Estimated by a model fitted to DFT

{"formula": "monoclinic HfO2", "sg": "P21/c", "case": "Ca on Hf's site next to Te on O's site", "xc": "ML-predicted HSE06", "remark": "shallow levels aren't counted", "transition level below conduction band (+6/+4) [eV]": 5.2}